ordered YMg$_{0.5}$Zn$_{1.5}$ (space group P$\bar{3}$m1) was studied in ML-DFT (r2SCAN), where its estimated energy band gap equals 0.0 eV.

Re$_{8}$Sb$_{8}$S$_{5}$O$_{35}$ (space group I$\bar{4}$) was studied in ML-r2SCAN+rVV10, where its estimated energy band gap equals 1.3 eV.

Within ML-DFT (r2SCAN), La2Fe3Tc15 (space group P63/mmc) is found to have an estimated energy band gap of 0.0 eV.

YTaF$_{8}$ (space group I2$_{1}$2$_{1}$2$_{1}$) was studied in ML-r2SCAN+rVV10, where its estimated energy band gap equals 5.8 eV.

AlCl4 (space group C2221) was studied in ML-r2SCAN+rVV10, where its estimated energy band gap equals 3.1 eV.

TiNb$_{2}$MoC$_{4}$ (space group R$\bar{3}$m) was studied in ML-DFT (r2SCAN), where its estimated energy band gap equals 0.0 eV.

PtAu6Al (space group I4/mmm) was studied in ML-DFT (r2SCAN), where its estimated energy band gap equals 0.0 eV.

Within ML-rev-vdW-DF2, SbTeBr (space group P4bm) is found to have an estimated energy band gap of 0.3 eV.